A fitted model's guesses (not simulated directly)

When MgVO2 (P21/c) is calculated with ML-HSE, the ε∞ is 4.1.
We ran ML-r²SCAN on a neutral zinc vacancy (V_{Zn}) in F6NbZn (C2/m, monoclinic) (zinc-rich environment) and found that its ΔEf is 0.7 eV.
When AsBi3Cu3O10 (C2/c, monoclinic) is calculated with ML-r2SCAN+rVV10, the estimated energy gap is 1.2 eV.
We ran ML-r2SCAN+rVV10 with HSE06 band edges on Cu2CdSiTe4(001) (I-42m) with a ZnTe(111)B (F-43m) overlayer and found that its VBO (ZnTe − Cu2CdSiTe4) is 0.3 eV.
We ran ML-r²SCAN on amorphous Si42Sc38Ti14Y6 oxynitride with 6% N (remark: a learned potential made the glass) and found that its formation energy is -3.1 eV/atom.
When potassium incorporated on the barium sublattice (K_{Ba}) in ordered Ba0.5Sr0.5AgSeF (P4mm, tetragonal) is calculated with ML-r2SCAN with HSE06 band edges (remark: further charges may be stable), the acceptor ionization energy (0/-) is 0.1 eV.
When Cu(OH)F (copper hydroxyfluoride) (P21/c, monoclinic) is calculated with ML-r2SCAN+U, the formation energy per atom is -1.3 eV/atom.
When FHoMoO4 (P21/c, monoclinic) is calculated with ML-r²SCAN, the total (electronic + ionic) dielectric constant is 10.
When In0.75Ga0.25As/Zn0.25Cd0.1875Mg0.5625Se on In0.625Ga0.375P(001) is calculated with ML-HSE06+SOC (remark: this method failed a lab check), the CBO (Zn0.25Cd0.1875Mg0.5625Se − In0.75Ga0.25As) is 0.7 eV.
We ran ML-r2SCAN+rVV10 with HSE06 band edges on Ta2Ni(211) (I4/mcm) on top of SiO2(01-11) (P3221), lattice match 2 (remark: this method failed a lab check) and found that its n-SBH is 2.9 eV.
When LaBO3(101) (Pnma) on AlAs(110) (F-43m) is calculated with ML-r2SCAN+rVV10 (remark: this method failed a lab check), the separation work is 1.0 J m-2.
We ran an ML model of the study of adsorption in HSE06 (starting from r2SCAN's structures) on AgCd2InS4(001) surface (Cm, monoclinic) and found that its HSE06 adsorption energy of CO is -0.2 eV.
We ran ML-r²SCAN on B3SrW (Cmcm, orthorhombic) and found that its intraband plasma frequency is 3.3 eV.
We ran ML-HSE on Hg2Mo2O10PbSn (C2, monoclinic) and found that its estimated energy gap is 3.1 eV.
We ran ML-r2SCAN on a learned potential's paths on interstitial aluminum (Al_{i}) diffusion in AlV (P4/mmm, tetragonal) (path: the easiest) and found that its activation barrier for hopping is 0.2 eV.
We ran ML-HSE06 with spin-orbit coupling where it matters, over all directions on BiLiO12PbSc2Zr3 (R3, rhombohedral) (carriers: electrons) and found that its effective mass of electrons is 1.3 m₀.
When Ge6La4MnNi6O27 (Fdd2, orthorhombic) is calculated with ML-r2SCAN+U, the effective mass of holes is 8 m₀.
When the a-Si0.6Hf0.4O2/InGaSb2 heterojunction is calculated with ML-r2SCAN with hybrid band edges (remark: a learned potential made the glass; this method failed a lab check), the CBO (Si0.6Hf0.4O2 − InGaSb2) is 3.9 eV.
We ran ML-r²SCAN on the (01-18) surface of Hf6UTaB4N4 (R-3m) and found that its specific surface energy is 2.3 J m-2.
We ran ML-HSE06+SOC on an InSb/In0.3125Al0.375Ga0.3125As heterostructure, coherently strained to (110)-oriented GaSb (remark: this method failed a lab check) and found that its VBO (InSb − In0.3125Al0.375Ga0.3125As) is 0.9 eV.
We ran ML-r²SCAN on LiEuBO3 (C2/m) and found that its estimated energy gap is 0.4 eV.
When Co2PrSb2(103) surface (I4/mmm, tetragonal) is calculated with ML-RPBE, the chlorine adsorption energy calculated with the RPBE functional is -1.3 eV.
When In and Cu on each other's sites in LaCuIn2 (Cmcm) (charge: 0) is calculated with ML-r²SCAN, the site-exchange energy for two neighboring atoms is 0.6 eV.
We ran ML-r2SCAN with HSE06's shift on amorphous Ta59Si22Sr19 oxide (remark: a learned potential made the glass; this method failed a lab check) and found that its estimated Eg (Tauc) is 4.9 eV.
We ran ML-r2SCAN+rVV10 with HSE06 band edges on a film of TiAl(101) on CaF2(111) (fluorite structure) and found that its n-SBH is 2.8 eV.
When amorphous 73.2SnO2-9.3Ga2O3-17.5WO3 (mol%) is calculated with ML-r2SCAN+rVV10 (remark: a learned potential made the glass), the formation energy is -1.9 eV/atom.
When a-Sb8As19Se73 is calculated with ML-r2SCAN+D3 (remark: a learned potential made the glass), the estimated bandgap without tail states is 1.4 eV.
We ran ML-r2SCAN+rVV10 on pyrochlore samarium dititanate and found that its effective mass of holes is 1.7 m₀.
When the (11-20) surface of Mo2TaMn3 (P-3m1) is calculated with ML-r²SCAN, the work function φ is 4.6 eV.
When N on S's site in W2SeS3 (Pm) is calculated with ML-r2SCAN+rVV10 with HSE06 band edges (remark: further charges may be stable), the acceptor ionization energy (0/-) is 0.1 eV.
We ran ML-r2SCAN+rVV10 on amorphous Al77Zr10Pd8P5 oxide (remark: a learned potential made the glass) and found that its formation energy is -3.1 eV/atom.
We ran ML-BEEF-vdW, on RPBE's structures on the (10-1) surface of Mg2In6Sn (P-1) and found that its BEEF-vdW hydrogen adsorption energy E_ads is 0.3 eV.